Estimates for ideal, clean interfaces

P42/mnm IrO2(100) on P4/mmm TaRu(101) | ML-estimated r2SCAN+rVV10 | work of separation: 5.13 J/m²